Rough figures, taken from calculations and perturbed at random.

The approximate HSE06 hybrid DFT value of the metastable charge-state transition level (+/0) under the CBM for a complex of O incorporated on the N sublattice and Ge incorporated on the Si sublattice in beta-Si3N4 (P63/m) is 2.54 eV.
Here the electron SBH shift for Ga substituting for Si in atomic plane 4 of the interface between amorphous Ti0.50(Si,Ge)0.50 and Si0.5Ge0.5 (site 1, coordinated by 1 Ge and 3 Si, sample 3) is given by approximate r2SCAN (VASP, relaxed) as 0.57 eV.
Here the energy of segregation from the bulk for B substituting for Si in plane 3 (site 1, 4 Si neighbors) at the a-Ti0.50Si0.50/Si interface, sample 9 is given by approximate r2SCAN (VASP, relaxed) as -0.86 eV.
We consider P in place of As at the interface of Al0.5Ga0.5As on GaAs(001) (1.56×10¹⁴ per cm²), for which the approximate r2SCAN meta-GGA energy at the As site in the second atomic layer of Al0.5Ga0.5As relative to the main interface site is about -0.01 eV.
Checked the approximate r2SCAN meta-GGA ΔE relative to the closest pair (lowest found, q = 0, d = 4.26 Å) for a complex of In incorporated on the Sn sublattice and F incorporated on the O sublattice in tetragonal rutile SnO2 and got 0.5 eV.
In the approximate r2SCAN+rVV10 with HSE06 band edges description of a LaPb3(110) [Pm-3m] contact to YNiSb(110) [F-43m] (remark: this method failed a lab check: a barrier's change between two metals on one substrate), the Schottky barrier Φ_n is about -0.03 eV.
Modelling Ti on Al's site next to Y on Al's site in alpha-Al2O3 (R-3c) with approximate PBE0, one finds that the charge-state transition level (+/0) referenced to the VBM is about 4.9 eV.
For 1L-GaGeTe/1L-PtSeTe (remark: this method failed a lab check: barrier for holes), the hole barrier from PtSeTe into GaGeTe at the approximate r2SCAN+rVV10 with HSE06 band edges level of theory is about 0.33 eV.
